ML-r2SCAN predicts that a HfN contact to CdSe(10-10) has a specific interface energy γi of 0.6 J/m2.
ML-r2SCAN predicts that a (110) slab of monoclinic Zr8O3Cl (#12) has an electron work function of 3.3 eV.
ML-r2SCAN gives Ni4ZnB4 (Immm) a plasma energy of 3.8 eV.
ML-r2SCAN gives Y6Mo5N10 (Cmmm) a predicted Eg of 0.0 eV.
ML-r2SCAN gives the (11-1) surface of Rb2ReF7 (C2/c) a surface energy per unit area of 0.1 J/m2.
ML-r2SCAN+rVV10 predicts that the ZrSiTe/monolayer BiOI junction has an unrelaxed work of adhesion of 0.2 J/m2.
ML-r2SCAN+rVV10 gives the (20-1) surface of VW2O8 (C2/m) a surface energy per unit area of 0.4 J/m2.
ML-r2SCAN and HSE06 predicts that monoclinic SrCuGe2O6 (#14) has a static k value of 9.
ML-r2SCAN with HSE06 band edges predicts that Hf2Si on ZnO(10-10) (remark: this method failed a lab check) has a Schottky barrier to the conduction band of -0.3 eV.
ML-r2SCAN gives Mg2Sn2Ge (P-1) a predicted Eg of 0.0 eV.
ML-r2SCAN+rVV10 with HSE06 band edges predicts that NiAl(110) on top of Sr-ended orthorhombic perovskite-type SrZrO3(010) has a Schottky barrier to the conduction band of 1.5 eV.
ML-r2SCAN gives triclinic In7Ag21RuPb7O38 (#2) a predicted Eg of 0.0 eV.
ML-r2SCAN gives an isolated Pt solute atom in tetragonal Sn (#141) an E_sol relative to the pure solute element of -0.5 eV.
ML-r2SCAN gives melt-quenched amorphous PSe (atomic ratio P:Se = 15:85) (remark: a learned potential made the glass) a zero-frequency dielectric constant of 9.
ML-r2SCAN predicts that neutral V_Ce in monoclinic BaCe3Fe3Sb8 (#12) (under cerium-rich conditions) has a formation enthalpy of 3.9 eV.
an ML model of the study of a defect (r2SCAN+rVV10, against HSE06's band edges) gives P_S in tetragonal Mg4TeSe2S (#121) (remark: further charges may be stable) a mid-gap defect formation energy in the most favourable chemical-potential limit of 0.9 eV.